Task: estimate the ML-DFT (r2SCAN) result for Ba dissolved in Au at 450 K.
Answer: grain-boundary segregation free energy ΔG_seg -1.69 eV

Task: estimate the ML-r²SCAN+rVV10 result for the (041) surface of Nb5Se2S2 (C2/m).
Answer: surface energy 0.98 J m⁻²

Q: What does ML-DFT (r2SCAN) give for Y3Zr2Cu2Pd3 (R-3)?
A: The Drude plasma frequency is 2.32 eV.

Task: estimate the ML-r²SCAN+rVV10 result for R-3m TlErS2(0001) on Pm-3n Nb3Pt(110) (remark: this method failed a lab check).
Answer: W_sep 1.58 J m⁻²

Q: What does ML-DFT (r2SCAN) give for Nb2MnFe3 (R-3m)?
A: The Drude plasma frequency is 2.63 eV.

Task: estimate the ML-DFT (r2SCAN) result for VMoN2(20-21) (P-6m2).
Answer: surface energy 2.47 J m⁻²

Task: estimate the ML-DFT (r2SCAN) result for SrMg5Zr5TiPd6 (Cm).
Answer: modulus of rigidity 32.5 GPa

Task: estimate the ML-DFT (r2SCAN) result for amorphous Cu42In32Al26 oxynitride with 39% N (remark: a learned potential made the glass).
Answer: static relative permittivity εr 14.9

Task: estimate the ML-DFT (r2SCAN) result for Ca2CuGe2Si(100) (Fmmm).
Answer: workfunction 3.20 eV

Task: estimate the ML-DFT (r2SCAN) result for HfTi2Nb (P4/mmm) (remark: without LO-TO splitting).
Answer: highest optical phonon frequency at Γ 234 cm-1

Task: estimate the ML-r²SCAN, quasi-harmonic to first order result for Mg6TiSi2O12 (R3m).
Answer: r²SCAN orientation-averaged coefficient of linear thermal expansion at room temperature 6.9 ppm/K

Q: What does ML-DFT (r2SCAN) give for Zn2P2O7 (C2/m)?
A: The ε_inf is 3.04.

Q: What does ML-DFT (r2SCAN) give for LaRhGeO5 (Pbam)?
A: The modulus of rigidity is 72 GPa.

Task: estimate the ML-hybrid DFT (HSE06) result for Na vacancy in KNa3N4O12 (P21) (remark: further charges may be stable).
Answer: (0/−) charge transition level above the VBM 1.13 eV

Q: What does ML-r²SCAN+rVV10 give for Cu6Sn5(001) grown on Ba2OTe(001) (remark: this method failed a lab check)?
A: The W_sep is 0.66 J m⁻².

Q: What does ML-hybrid DFT (HSE06) give for the (10-1) surface of Ca2Nb2O7 (P21) (from the bulk band edges)?
A: The ionization potential (IP) is 7.65 eV.